# Values estimated by a neural network for known or invented materials (not first-principles results)

With ML-r2SCAN+U+rVV10, we obtain for CuMgRh2S5 in No. 194 a heat of formation of -0.66 eV per atom.

Calculations on a dilute Mn solute in In in Fd-3m with ML-DFT (r2SCAN) yield an E_sol relative to the pure solute element of 0.58 eV.

With ML-r2SCAN+U and HSE06, we obtain for CaCrAs2O7 in No. 2 an εs of 9.4.

With ML-r2SCAN+rVV10, we obtain for the (100) surface of MgBr2·6H2O in No. 12 a γ_surf of 0.23 J/m².

With ML-DFT (r2SCAN), we obtain for CaGeSe2 in No. 26 a Tr(κL)/3 of the isotopically pure material at 300 K (BTE, r2SCAN functional) of 2.11 W m⁻¹ K⁻¹.

With ML-hybrid DFT (HSE06), we obtain for MgC8O4F4·4H2O in No. 2 a predicted bandgap of 4.43 eV.

With ML-r2SCAN+rVV10, we obtain for a Mo2B(001) (I4/mcm)/Ba3SiO5(112) (I4/mcm) junction (remark: this method failed a lab check) an interfacial work of separation of 0.91 J/m².

Calculations on LaAlO3(01-12) (R-3c) covered by Ca(111) (Fm-3m) with ML-r2SCAN+rVV10 with HSE06 band edges (remark: this method failed a lab check) yield a barrier height ΦBn of 1.42 eV.

With ML-r2SCANh, we obtain for HgZnSi2As4 in No. 82 (remark: without LO-TO splitting) a highest optical phonon frequency at Γ of 399 cm⁻¹.

Calculations on the ZrC(100)–1L GaS interface with ML-r2SCAN+rVV10 with HSE06 band edges (remark: this method failed a lab check) yield a barrier height ΦBn of 0.35 eV.

With ML-r2SCAN+rVV10, we obtain for the (001) surface of Tl3UPu2Se6 in No. 12 a γ_surf of 0.43 J/m².

With ML-DFT (r2SCAN), we obtain for Ta5Ge in No. 165 a bulk resistivity at room temperature of 83 μΩ·cm.